Surrogate-model predictions

Within ML-predicted hybrid DFT (HSE06), B on C's site next to F on C's site in C (space group Fd-3m) is found to have an Eb (neutral pair from neutral constituents, positive = bound) of 5.65 eV.